Estimates, from a fitted model

For each compound: ML-estimated bandgap [eV]; ML-estimated formation enthalpy [eV/atom]; ML-estimated shear modulus G [GPa]; ML-estimated volume per atom [Å³]; ML-estimated thermal conductivity κ [W/(m K)]
As₂Ge₁₅Se₇Te₁₂Zn: 0.96 -0.23 16.2 26.8 0.76
Ce3Ag0.7776Cu0.0324SnS7: 1.94 -1.8 28.3 23.5 1.0
BaO₈SrW₂: 4.80 -2.8 32.0 15.23 2.6
Sr₂.₅Ca₀.₅CdIrO₆ (R-3c, no. 167): 0.90 -2.3 46.2 14.00 1.8
NaO₂Tb: 5.56 -3.1 58 14.04 4.6
TiLiAg3S4: 2.07 -0.78 13.2 21.7 0.76
Cu8GeO6: 1.92 -0.8 20.7 12.47 2.0
KBr₀.₆Cl₀.₄: 7.41 -2.1 8.4 33.8 3.0
Mn₀.₀₇TePb₀.₉₃: 0.39 -0.36 22.6 32.7 1.6
In₁.₃Ga₀.₇Se₃: 2.05 -0.71 17.2 27.1 1.1
Cu₀.₆₇₅Ga₀.₆₄₅Ge₀.₃₂₇₇Si₀.₀₁₇₂S₂: 2.32 -0.67 30.8 19.58 1.8
CsYbCdTe3: 1.55 -1.2 10.2 37.1 0.70
Au5Pb2BrO9 (Pnn2): 1.75 -0.44 25.5 16.01 1.7
Ba10Ge16(B2O17)3: 5.10 -2.5 43.9 13.92 2.0
CdBiSe3: 0.94 -0.41 17.7 26.9 0.61
Cl₄Cs₆S: 3.97 -2.0 7.4 39.9 0.53